- β-Al0.5In0.5GaO3/β-In0.25Ga1.75O3 on β-Al0.25Ga1.75O3(010): an ML model of a dielectric-dependent hybrid + SOC (remark: this method failed a lab check) hole barrier from the first layer into the second 0.26 eV